Estimated by a model fitted to DFT

ML-estimated HSE06 gives Fe replacing a Hf atom paired with Li in place of one Hf atom in monoclinic HfO2 a fixed-charge binding energy for Fe_Hf(+1) + Li_Hf(0) → Fe_Hf–Li_Hf(+1) of 0.58 eV.